Within ML-r2SCAN meta-GGA, the W<sub>3</sub>Cr–a-ZrO<sub>2</sub> interface (remark: a learned potential made the glass; this method failed a lab check) is found to have a Φ<sub>m</sub>,eff of 4.04 eV. Ru3Rh on amorphous Al2O3 with 7 O/nm² between them was studied in ML-r2SCAN meta-GGA (remark: a learned potential made the glass; this method failed a lab check), where its Φ<sub>m</sub>,eff equals 6.10 eV. Within ML-r2SCAN meta-GGA, crystalline MoNi on amorphous SiO2 (remark: a learned potential made the glass; this method failed a lab check) is found to have a Φ<sub>m</sub>,eff of 4.36 eV. the crystalline Hf<sub>3</sub>VN<sub>4</sub>–a-HfO<sub>2</sub> interface was studied in ML-r2SCAN meta-GGA (remark: a learned potential made the glass; this method failed a lab check), where its Φ<sub>m</sub>,eff equals 3.58 eV.